# ML estimates for known or invented materials (not simulated directly)

[ML-r²SCAN] MoCo2Ni(001) (I4/mmm): electron work function = 4.6 eV
[ML-r2SCAN with HSE06 band edges] Ca2BeSnSe4 (I-4), V_Ca defect (remark: further charges may be stable): acceptor ionization energy (0/1−) = 0.2 eV
[ML-r²SCAN] Pd2V3Mo(01-13) (P-3m1): r²SCAN adsorption energy of H = -1.0 eV
[ML-r2SCAN+rVV10] BrGaSe2 (P-4m2), at 300 K: isotope-pure lattice thermal conductivity (LTC) = 3 W m⁻¹ K⁻¹